an In$_{0.4375}$Al$_{0.5625}$As/In$_{0.5}$Al$_{0.5}$As heterostructure, coherently strained to (110)-oriented InP was studied in ML-HSE06 with spin–orbit coupling (remark: this method failed a lab check), where its electron barrier from the first layer into the second equals -0.06 eV.

InP/In0.5Al0.3125Ga0.1875As on In0.625Al0.375As(001) was studied in ML-HSE06 with spin–orbit coupling (remark: this method failed a lab check), where its electron barrier from the first layer into the second equals -0.01 eV.

Within ML-HSE06 with spin–orbit coupling, a MgS$_{0.1875}$Se$_{0.8125}$/Hg$_{0.25}$Mg$_{0.75}$Se heterostructure, coherently strained to (001)-oriented GaSb (remark: this method failed a lab check) is found to have an electron barrier from the first layer into the second of -0.87 eV.

Within ML-HSE06 with spin–orbit coupling, an In$_{0.1875}$Ga$_{0.8125}$As$_{0.6875}$Sb$_{0.3125}$/Al$_{0.1875}$Ga$_{0.8125}$As heterostructure, coherently strained to (001)-oriented ZnSe (remark: this method failed a lab check) is found to have an electron barrier from the first layer into the second of 0.20 eV.

an Al$_{0.6875}$Ga$_{0.3125}$P/In$_{0.5}$Al$_{0.25}$Ga$_{0.25}$P heterostructure, coherently strained to (001)-oriented Al$_{0.375}$Ga$_{0.625}$P was studied in ML-HSE06 with spin–orbit coupling (remark: this method failed a lab check), where its electron barrier from the first layer into the second equals 0.13 eV.

Within ML-HSE06 with spin–orbit coupling, an In$_{0.375}$Ga$_{0.625}$As$_{0.9375}$Sb$_{0.0625}$/InP heterostructure, coherently strained to (110)-oriented GaAs$_{0.1875}$P$_{0.8125}$ (remark: this method failed a lab check) is found to have an electron barrier from the first layer into the second of 0.03 eV.

a Si/Si$_{0.8125}$Sn$_{0.1875}$ heterostructure, coherently strained to (001)-oriented Si was studied in ML-HSE06 with spin–orbit coupling (remark: this method failed a lab check), where its electron barrier from the first layer into the second equals -0.03 eV.

In0.375Ga0.625As0.75P0.25/Ge0.96875Sn0.03125 on In0.1875Al0.8125P(001) was studied in ML-HSE06 with spin–orbit coupling (remark: this method failed a lab check), where its electron barrier from the first layer into the second equals 0.09 eV.

an In$_{0.1875}$Al$_{0.6875}$Ga$_{0.125}$As/In$_{0.625}$Al$_{0.375}$P heterostructure, coherently strained to (001)-oriented GaAs was studied in ML-HSE06 with spin–orbit coupling (remark: this method failed a lab check), where its electron barrier from the first layer into the second equals 0.02 eV.

an In$_{0.4375}$Ga$_{0.5625}$As$_{0.75}$P$_{0.25}$/AlP heterostructure, coherently strained to (110)-oriented MgSe was studied in ML-HSE06 with spin–orbit coupling (remark: this method failed a lab check), where its electron barrier from the first layer into the second equals 0.21 eV.

Within ML-HSE06 with spin–orbit coupling, a GaAs$_{0.0625}$Sb$_{0.9375}$/GaP$_{0.5}$Sb$_{0.5}$ heterostructure, coherently strained to (110)-oriented Si$_{0.25}$Ge$_{0.75}$ (remark: this method failed a lab check) is found to have an electron barrier from the first layer into the second of 0.24 eV.

a Si$_{0.28125}$Ge$_{0.71875}$/Si$_{0.75}$Ge$_{0.25}$ heterostructure, coherently strained to (001)-oriented Si$_{0.21875}$Ge$_{0.78125}$ was studied in ML-HSE06 with spin–orbit coupling (remark: this method failed a lab check), where its electron barrier from the first layer into the second equals -0.47 eV.